Estimated by a model fitted to DFT

## rhombohedral lanthanum aluminate, migration of the bromine interstitial, +1 charge state
ML-estimated HSE06 results
migration barrier: 1.55 eV

## diamond-cubic germanium, migration of the ruthenium interstitial, +2 charge state
ML-HSE06 results
migration barrier: 1 eV

## CdTe (space group F-43m), Pt migration by the interstitial mechanism, zinc-blende, charge +2
ML-predicted r²SCAN results
migration barrier: 0.78 eV

## 4H-silicon carbide, ($\mathrm{O_{Si}}$ + $\mathrm{Ni_{i}}$) complex
estimated HSE06 results
binding energy (positive if they attract) (O_Si(+1) + Ni_i(0) → O_Si–Ni_i(+1)): 1.58 eV

## w-aluminum nitride, ($\mathrm{Mg_{Al}}$ + $\mathrm{P_{N}}$) complex
ML-estimated HSE06 results
remark: shallow levels aren't counted
transition level above valence band (+5/+4): 0.28 eV

## HfSiO$_{4}$ (hafnium silicate) (space group I4$_{1}$/amd), ($\mathrm{Ag_{Hf}}$ + $\mathrm{Re_{Hf}}$) complex
surrogate HSE06 results
remark: shallow levels aren't counted
transition level above valence band (-3/-4): 6.16 eV

## alpha-quartz silica, ($\mathrm{Ga_{Si}}$ + $\mathrm{Li_{Si}}$) complex
ML-HSE06 results
remark: shallow levels aren't counted
transition level above valence band (-2/-3): 4.68 eV

## zincblende boron nitride, ($\mathrm{C_{B}}$ + $\mathrm{Fe_{B}}$) complex
ML-predicted HSE06 results
binding energy (positive if they attract) (C_B(-1) + Fe_B(-1) → C_B–Fe_B(-2)): 0.9 eV

## theta-Al2O3 (space group C2/m), N on O's site next to Sc on Al's site
ML-estimated HSE06 results
binding energy (positive if they attract) (Fermi level at the conduction band's bottom): -0.06 eV

## bixbyite indium oxide (space group Ia-3), ($\mathrm{Al_{In}}$ + $\mathrm{Mo_{In}}$) complex
ML-predicted HSE06 results
remark: shallow levels aren't counted
transition level below conduction band (+2/+1): 0.17 eV

## Si2N2O (space group Cmc21), Cl on N's site next to F on O's site
ML-estimated HSE06 results
binding energy (positive if they attract) (Cl_N(+2) + F_O(+1) → Cl_N–F_O(+3)): -0.99 eV

## β-Ga2O3 (space group C2/m), Ta on Ga's site next to interstitial Cu
estimated HSE06 results
binding energy (positive if they attract) (between neutral defects): 0.55 eV

## silicon-I, ($\mathrm{Cu_{Si}}$ + $\mathrm{F_{i}}$) complex
ML-estimated HSE06 results
binding energy (positive if they attract) (Fermi level at the valence band's top): 0.86 eV

## wurtzite GaN (space group P63mc), W on Ga's site next to interstitial Ga
surrogate HSE06 results
remark: shallow levels aren't counted
transition level above valence band (+3/+2): 1.7 eV

## zincblende gallium phosphide, migration of the palladium interstitial, neutral
surrogate r²SCAN results
migration barrier: 0.48 eV

## cubic Y2O3 (space group Ia-3), Li on Y's site next to N on O's site
estimated HSE06 results
binding energy (positive if they attract) (Li_Y(-2) + N_O(+4) → Li_Y–N_O(+2)): 4.03 eV